Machine-learning estimates, not calculations

| formula | theory | remark | work of separation [J/m²] |
|---|---|---|---|
| CuScS$_{2}$(11$\bar{2}$0) (P3m1)/Ca$_{4}$Al$_{6}$O$_{13}$(100) (I$\bar{4}$3m) | surrogate r²SCAN+rVV10 | - | 1.04 |
| NiMnSb(100) (F$\bar{4}$3m)/Mg$_{3}$NF$_{3}$(100) (Pm$\bar{3}$m) | surrogate r²SCAN+rVV10 | this method failed a lab check: work of separation | 1.95 |
| OsP$_{2}$(101) (Pnnm)/GaAs(100) (F$\bar{4}$3m) | surrogate r²SCAN+rVV10 | - | 1.95 |
| Ag(001) on Sr-ended SrSnO3(010) (orthorhombic perovskite structure) | surrogate r²SCAN+rVV10 | this method failed a lab check: a work of adhesion's change between two substrates | 0.84 |
| BaTiO$_{3}$(11$\bar{2}$0) (R3m)/GaN(11$\bar{2}$0) (P6$_{3}$mc) | surrogate r²SCAN+rVV10 | - | 1.15 |
| P63/mcm Nb5N6(10-10) on Fm-3m HfC(100) | surrogate r²SCAN+rVV10 | - | 2.5 |
| YbSi$_{2}$(11$\bar{2}$0) (P6/mmm)/CaAgAs(0001) (P$\bar{6}$2m) | surrogate r²SCAN+rVV10 | this method failed a lab check: work of separation | 1 |
| Cd(0001) coating on CrB-type NbB(111) | surrogate r²SCAN+rVV10 | this method has passed no lab check, and failed one on pairs that react | 2.1 |
| YGa$_{2}$(10$\bar{1}$1) (P6/mmm)/ErSb(100) (Fm$\bar{3}$m) | surrogate r²SCAN+rVV10 | - | 1.31 |
| RuO$_{2}$(101) (P4$_{2}$/mnm)/CoGa(110) (Pm$\bar{3}$m) | surrogate r²SCAN+rVV10 | - | 2 |
| Pm-3m TiRu(110) on Fd-3m LuIr2(110) | surrogate r²SCAN+rVV10 | - | 4.88 |
| P4/nmm PaAs2(001) on P4/nmm AgLaOS(102) | surrogate r²SCAN+rVV10 | this method failed a lab check: work of separation | 1.66 |
| TiB(101) (Pnma)/As$_{2}$S$_{3}$(010) (P2$_{1}$/c) | surrogate r²SCAN+rVV10 | this method failed a lab check: work of separation | 3.77 |
| Cu(111) (Fm$\bar{3}$m)/CsICl$_{2}$(10$\bar{1}$1) (R$\bar{3}$m) | surrogate r²SCAN+rVV10 | this method failed a lab check: work of separation | 1.5 |
| BaGeF$_{6}$(01$\bar{1}$2) (R$\bar{3}$m)/RbCl(100) (Fm$\bar{3}$m) | surrogate r²SCAN+rVV10 | - | 0.35 |
| TiSi(001) (Pnma)/Dy(0001) (P6$_{3}$/mmc) | surrogate r²SCAN+rVV10 | - | 3.11 |
| Co$_{2}$B(211) (I4/mcm)/TiN(100) (Fm$\bar{3}$m) | surrogate r²SCAN+rVV10 | - | 2.23 |
| Bi$_{2}$OS$_{2}$(001) (P4/nmm)/ZnSnP$_{2}$(100) (I$\bar{4}$2d) | surrogate r²SCAN+rVV10 | - | 0.34 |
| TaSe$_{3}$(001) (P2$_{1}$/m)/Ge(111) (Fd$\bar{3}$m) | surrogate r²SCAN+rVV10 | this method failed a lab check: work of separation | 0.96 |
| C2/m Sr2Ru3O10(10-1) on Amm2 BaTiO3(010) | surrogate r²SCAN+rVV10 | this method failed a lab check: work of separation | 1.67 |
| LaSb$_{5}$O$_{12}$(10$\bar{1}$4) (R$\bar{3}$m)/Sr$_{2}$SnS$_{4}$(010) (Ama2) | surrogate r²SCAN+rVV10 | - | 0.88 |
| TiC(100) (Fm$\bar{3}$m)/Ba$_{5}$Sb$_{4}$(100) (Cmce) | surrogate r²SCAN+rVV10 | this method failed a lab check: work of separation | 1.08 |
| BeO(0001)A (P6$_{3}$mc)/Te$_{4}$O$_{9}$(0001) (R$\bar{3}$) | surrogate r²SCAN+rVV10 | - | 0.75 |
| LaOF(100) (P4/nmm)/SrTiO$_{3}$(100) (Pm$\bar{3}$m) | surrogate r²SCAN+rVV10 | - | 2 |
| Sr$_{3}$P$_{2}$O$_{8}$(0001) (R$\bar{3}$m)/Mg$_{3}$Sb$_{2}$(10$\bar{1}$1) (P$\bar{3}$m1) | surrogate r²SCAN+rVV10 | - | 0.7 |
| CuMnAs(001) (P4/nmm)/Ba$_{3}$As$_{2}$O$_{8}$(01$\bar{1}$2) (R$\bar{3}$m) | surrogate r²SCAN+rVV10 | this method failed a lab check: work of separation | 0.82 |
| Bi$_{2}$Ir$_{2}$O$_{7}$(110) (Fd$\bar{3}$m)/VTc(110) (Pm$\bar{3}$m) | surrogate r²SCAN+rVV10 | - | 3.66 |
| Os(10$\bar{1}$1) (P6$_{3}$/mmc)/Cu$_{15}$Si$_{4}$(110) (I$\bar{4}$3d) | surrogate r²SCAN+rVV10 | - | 4.79 |
| YSi$_{2}$(001) (I4$_{1}$/amd)/LiZn(100) (Fd$\bar{3}$m) | surrogate r²SCAN+rVV10 | - | 1.93 |
| Li$_{3}$Sb(110) (Fm$\bar{3}$m)/HfSe$_{3}$(001) (P2$_{1}$/m) | surrogate r²SCAN+rVV10 | - | 0.65 |
| Rh$_{2}$P(111) (Fm$\bar{3}$m)/MgSiAs$_{2}$(110) (I$\bar{4}$2d) | surrogate r²SCAN+rVV10 | this method failed a lab check: work of separation | 1.65 |
| I4/mcm Ni2B(101) on P63/mmc Nd(0001) | surrogate r²SCAN+rVV10 | - | 3.61 |